Output of a DFT surrogate

Calculations on a film of Zr(0001) on Pd3B(110) with ML-r2SCAN+rVV10 (remark: this method failed a lab check) yield a work of separation per unit area of 4.3 J/m2.